Machine-learning estimates, not calculations

With ML-HSE06, we obtain for the C_{O}–Na_{i} complex in monoclinic hafnia a complex binding energy (> 0 is attractive) for EF = Ev + Eg/2 of 0.39 eV.